Approximate values from a learned model for materials that may not exist (not calculations).

When Mg8Pt2P (C2/m) is calculated with ML-r2SCAN, the real part ε1 of the complex permittivity for 633 nm light is -7.1.

We ran ML-r2SCAN on AcMn7Ge2P2N2 (I4/mcm) and found that its real part ε1 of the complex permittivity for 633 nm light is 3.1.

When Hf5Ag (P4/mmm) is calculated with ML-r2SCAN, the real part ε1 of the complex permittivity for 633 nm light is -4.0.

When O3Sb (Cmcm) is calculated with ML-r2SCAN, the real part ε1 of the complex permittivity for 633 nm light is 3.1.